Values estimated by a neural network for possibly hypothetical materials

Task: estimate the ML-r²SCAN result for diamond(111) with a ZrNi2Ga overlayer.
Answer: interfacial energy 3.02 J m⁻²

Q: What does ML-r²SCAN give for InP(001) with a Pd5B2 overlayer?
A: The interfacial energy is 0.43 J m⁻².